Machine-learning estimates, not calculations

{"compound": "Pnma LaGaO3(110) on P42/mnm ZnF2(101)", "method": "ML-r²SCAN+rVV10", "interface separation energy [J/m^2]": 1.35}
{"compound": "AuSn(101̄0) [P6₃/mmc] on top of Ag(111) [Fm3̄m]", "method": "ML-r²SCAN+rVV10", "interface separation energy [J/m^2]": 1.52}
{"compound": "Im-3m Nb(110) on P6/mmm CoSn(10-10)", "method": "ML-r²SCAN+rVV10", "interface separation energy [J/m^2]": 3.59}
{"compound": "MoB₂(101̄4) [R3̄m] on top of KErS₂(101̄4) [R3̄m]", "method": "ML-r²SCAN+rVV10", "remark": "this method failed a lab check: work of separation", "interface separation energy [J/m^2]": 1.11}
{"compound": "KO(010) [Cmce] on top of BP(100) [F4̄3m]", "method": "ML-r²SCAN+rVV10", "interface separation energy [J/m^2]": 3.31}
{"compound": "Fm-3m DyH2(111) on Pm-3m TiRe(100)", "method": "ML-r²SCAN+rVV10", "interface separation energy [J/m^2]": 2.93}
{"compound": "Re(101̄0) [P6₃/mmc] on top of Hf(101̄0) [P6₃/mmc]", "method": "ML-r²SCAN+rVV10", "interface separation energy [J/m^2]": 5.05}
{"compound": "TaO₂(101) [P4₂/mnm] on top of Ta₂Ni(211) [I4/mcm]", "method": "ML-r²SCAN+rVV10", "interface separation energy [J/m^2]": 3.22}
{"compound": "CuAl(112̄) [C2/m] on top of V₂AlC(101̄0) [P6₃/mmc]", "method": "ML-r²SCAN+rVV10", "interface separation energy [J/m^2]": 2.62}
{"compound": "K₂SO₄(001) [Pnma] on top of ThCl₄(100) [I4₁/amd]", "method": "ML-r²SCAN+rVV10", "interface separation energy [J/m^2]": 0.17}
{"compound": "SmRh(110) [Pm3̄m] on top of NbIr(101) [P4/mmm]", "method": "ML-r²SCAN+rVV10", "interface separation energy [J/m^2]": 3.6}
{"compound": "Fm-3m Cu(100) on Fm-3m Mg2Ge(110)", "method": "ML-r²SCAN+rVV10", "remark": "this method failed a lab check: work of separation", "interface separation energy [J/m^2]": 2.27}